Estimated by a model fitted to DFT

Crystal  Space group  Case  Functional  Remark  Result
GaN (gallium nitride)  -  pair made of the vanadium interstitial and substitutional Hf on the Ga site  estimated HSE06 hybrid DFT  shallow levels aren't counted  charge-state transition level (2+/+) referenced to the VBM 2.29 eV
C  Fd-3m  Sn_C-Li_i pair  surrogate HSE06  -  binding energy (attraction positive) for Sn_C(0) + Li_i(0) → Sn_C–Li_i(0) 1.37 eV
h-BN  -  interstitial Ni atom with a single N vacancy as its nearest neighbour  surrogate HSE06  -  binding energy of the complex formed via v_N(-1) + Ni_i(0) → v_N–Ni_i(-1) 2.95 eV
4H-SiC  -  one Be atom in an interstitial position as a nearest neighbour of a single S atom replacing C  surrogate HSE06  -  binding energy for all-neutral constituents 0.77 eV